Estimated by a model fitted to DFT

According to ML-predicted HSE, the Cl_{O}–C_{Zr} center in monoclinic zirconia (space group P2_1/c) (remark: shallow levels aren't counted) has a transition level (4-/3-) above Ev of 5.09 eV.
According to ML-estimated HSE, a vacancy of Al next to a vacancy of Al in θ-Al2O3 (space group C2/m) (remark: shallow levels aren't counted) has a transition level (6-/5-) above Ev of 3.34 eV.